HgF2(111)/KLaTe2(0001) heterointerface
functional: ML-r2SCAN+rVV10 with HSE06 band edges
valence offset (film less substrate): -2.82 eV

R-3c IrF3(01-12) on F-43m CdSe(110)
functional: ML-r2SCAN+rVV10 with HSE06 band edges
valence offset (film less substrate): 0.02 eV

KBr(100)/Bi2MoO6(100) heterointerface
functional: ML-r2SCAN+rVV10 with HSE06 band edges
valence offset (film less substrate): 0.09 eV

TiPtSn(110)/Si(110) heterointerface, coincidence cell 2
functional: ML-r2SCAN+rVV10 with HSE06 band edges
valence offset (film less substrate): 0.00 eV

BaZnO2(10-10)/trigonal SiO2(01-11) heterointerface, coincidence cell 3
functional: ML-r2SCAN+rVV10 with HSE06 band edges
valence offset (film less substrate): 2.58 eV

Fm-3m CaO(100) on R3m Sb2TeSe2(0001)
functional: ML-r2SCAN+rVV10 with HSE06 band edges
valence offset (film less substrate): -0.54 eV

BeS(110)/BeS(111)B heterointerface
functional: ML-r2SCAN+rVV10 with HSE06 band edges
valence offset (film less substrate): -0.34 eV

NaF(100)/Sb2TeSe2(0001) heterointerface
functional: ML-r2SCAN+rVV10 with HSE06 band edges
valence offset (film less substrate): -3.56 eV